| compound | functional | remark | unrelaxed work of separation [J/m²] |
|---|---|---|---|
| Fe₃Ca on an a-SiO₂ substrate | ML-r²SCAN | a learned potential made the glass | 2.14 |